Approximate values: calculated results with some random noise added.

What does approximate HSE06 give for the binding energy E$_b$ (neutral pair from neutral constituents, positive if bound) of Ta on Zr's site next to a vacancy of Zr in monoclinic ZrO2 (P21/c) (remark: the host may rearrange around Ta_Zr–v_Zr(0); the host may rearrange around v_Zr(0); v_Zr can rearrange into a lower defect)? 3.24 eV.
Within approximate HSE06, the binding energy E$_b$ (neutral pair from neutral constituents, positive if bound) for F on O's site next to a vacancy of Si in α-quartz SiO2 (P3221) (remark: the host may rearrange around F_O(0)) comes to about 5.94 eV.
Property: binding energy E$_b$ (neutral pair from neutral constituents, positive if bound); system: Ca at the Y position complexed with Ca at the Y position in C-type yttrium sesquioxide; approximate HSE06 value: about 0.97 eV.
For a La-site vacancy complexed with F at the O position in hexagonal lanthanum sesquioxide (P$\bar{3}$m1, No. 164) (remark: the host may rearrange around F_O–v_La(0); F_O–v_La can rearrange into a lower defect; a level of F_O(0) may be missing; the host may rearrange around v_La(0)), the approximate HSE06 binding energy E$_b$ (neutral pair from neutral constituents, positive if bound) is 4.33 eV.
Q: What is the approximate HSE06 binding energy E$_b$ (neutral pair from neutral constituents, positive if bound) for a B-site vacancy complexed with Al at the B position in h-boron nitride (remark: Al_B–v_B(0) has rearranged away from the named sites; v_B can rearrange into a lower defect)? A: about 2.30 eV.
Result for an Y-site vacancy complexed with Zr at the Y position in C-type yttrium sesquioxide, approximate HSE06 level, binding energy E$_b$ (neutral pair from neutral constituents, positive if bound): about 3.5 eV.
For In at the Zn position complexed with Ag at the Zn position in wurtzite zinc monoxide, the approximate HSE06 binding energy E$_b$ (neutral pair from neutral constituents, positive if bound) is 2.1 eV.
This section concerns H at an interstitial site complexed with Ga at the Al position in wurtzite aluminium nitride (P6$_3$mc, No. 186), whose binding energy E$_b$ (neutral pair from neutral constituents, positive if bound) in approximate HSE06 is 0.49 eV.
For the binding energy E$_b$ (neutral pair from neutral constituents, positive if bound) of Na at the Cu position complexed with N at the O position in cuprite red copper oxide, approximate HSE06 yields 0.07 eV.
Estimated binding energy E$_b$ (neutral pair from neutral constituents, positive if bound) for Sr at the Zr position complexed with C at the O position in monoclinic zirconium(IV) oxide (remark: the host may rearrange around Sr_Zr(0)) (approximate HSE06): 5.01 eV.
